Estimated by a model fitted to DFT

surrogate r2SCAN gives Ta_Al + V_Al complex, q = -1 in AlN (wurtzite) an energy barrier for diffusion (excluding formation) of 3.02 eV. surrogate HSE06 gives B on the Zn site paired with a Zn vacancy in the -1 charge state in zinc-blende ZnTe a hopping barrier for long-range diffusion of 1.79 eV. ML-predicted r2SCAN gives Fe_Ge bound to a nearest-neighbour Ge vacancy [0] in Ge (diamond-cubic) a migration barrier of 0.91 eV. surrogate HSE06 predicts that Si on the O site paired with a O vacancy carrying total charge +2 in wurtzite ZnO has a hopping barrier for long-range diffusion of 2.09 eV.